Surrogate-model predictions

rhombohedral NaInS2(10-14)/orthorhombic Sb2S3(100) interface
functional: estimated r2SCAN+rVV10
work of separation (WoS): 0.31 J/m^2

α2-Ti3Al(0001)/hexagonal TaSi2(0001) interface
functional: estimated r2SCAN+rVV10
work of separation (WoS): 4.96 J/m^2

α-SeO2(100)/rhombohedral Ga2O3(0001) interface
functional: estimated r2SCAN+rVV10
work of separation (WoS): 0.54 J/m^2

cubic ScB12(111)/fcc Pt(100) interface
functional: estimated r2SCAN+rVV10
work of separation (WoS): 5.29 J/m^2

hexagonal NbB2(10-11)/tetragonal LaOF(001) interface
functional: estimated r2SCAN+rVV10
remark: this method failed a lab check: work of separation
work of separation (WoS): 1.34 J/m^2

tetragonal TiH2(101)/hexagonal HfB2(10-11) interface
functional: estimated r2SCAN+rVV10
work of separation (WoS): 2.75 J/m^2

δ-NbN(100)/hexagonal NdGa2(0001) interface
functional: estimated r2SCAN+rVV10
work of separation (WoS): 1.96 J/m^2

C49 ZrSi2(001)/hexagonal TaB2(10-11) interface
functional: estimated r2SCAN+rVV10
work of separation (WoS): 2.57 J/m^2

trigonal MgCl2(0001)/trigonal Li2CeP2(0001) interface
functional: estimated r2SCAN+rVV10
work of separation (WoS): 0.22 J/m^2

R-3m HgIn(10-14) on P-3m1 Sb2Te(0001)
functional: estimated r2SCAN+rVV10
work of separation (WoS): 0.62 J/m^2

perovskite Ti3AlC(110)/cubic Cu3VS4(110) interface
functional: estimated r2SCAN+rVV10
remark: this method failed a lab check: work of separation
work of separation (WoS): 3.17 J/m^2

Fd-3m NdPt2(110) on Ama2 Sr2GeSe4(100)
functional: estimated r2SCAN+rVV10
remark: this method failed a lab check: work of separation
work of separation (WoS): 1.37 J/m^2

I4/mcm CoSn2(101) on F-43m GaSb(110)
functional: estimated r2SCAN+rVV10
remark: this method failed a lab check: work of separation
work of separation (WoS): 0.88 J/m^2

antifluorite Ir2P(100)/orthorhombic Sr2Sn(001) interface
functional: estimated r2SCAN+rVV10
remark: this method failed a lab check: work of separation
work of separation (WoS): 2.57 J/m^2

B2 ErMg(100)/orthorhombic InPO4(010) interface
functional: estimated r2SCAN+rVV10
remark: this method failed a lab check: work of separation
work of separation (WoS): 3.7 J/m^2

rhombohedral ZnSnF6(01-12)/orthorhombic Si2N2O(110) interface
functional: estimated r2SCAN+rVV10
work of separation (WoS): 1.75 J/m^2

rhombohedral Zr3O(11-23)/tetragonal TaO2(100) interface
functional: estimated r2SCAN+rVV10
work of separation (WoS): 2.7 J/m^2

B2 TbMg(100)/cubic CsPbBr3(100) interface
functional: estimated r2SCAN+rVV10
remark: this method failed a lab check: work of separation
work of separation (WoS): 2.02 J/m^2

orthorhombic ScSi(010)/monoclinic XeF4(10-2) interface
functional: estimated r2SCAN+rVV10
remark: this method failed a lab check: work of separation
work of separation (WoS): 8.03 J/m^2

Pm-3m PrHg(111) on P63/mmc MoTe2(0001)
functional: estimated r2SCAN+rVV10
remark: this method failed a lab check: work of separation
work of separation (WoS): 1.06 J/m^2

Fd-3m SrPd2(110) on Pm-3m Pd3Sn(110)
functional: estimated r2SCAN+rVV10
work of separation (WoS): 3.16 J/m^2

α-MoGe2(001)/cubic Co2MnSi(110) interface
functional: estimated r2SCAN+rVV10
work of separation (WoS): 3.38 J/m^2

P-4m2 AlGaAs2(100) [zincblende (110)] on P63mc ZnO(11-20)
functional: estimated r2SCAN+rVV10
work of separation (WoS): 1.33 J/m^2

fluorite-type PtIn2(111)/cubic FeRh(100) interface
functional: estimated r2SCAN+rVV10
work of separation (WoS): 2.61 J/m^2